| Crystal | Symmetry | Case | Theory | Remark | Result |
|---|---|---|---|---|---|
| ZnIn2GeP4 | I-42m | Li on Zn's site, in the growth that favours it most | ML-r²SCAN with HSE06 band edges | further charges may be stable | formation energy (EF = Eg/2) 0.31 eV |
| RbSmO2(0001)/trigonal SiO2(10-10) | - | - | ML-r²SCAN+rVV10 with HSE06 band edges | 4f levels left out | valence band offset (film relative to the substrate) 5.18 eV |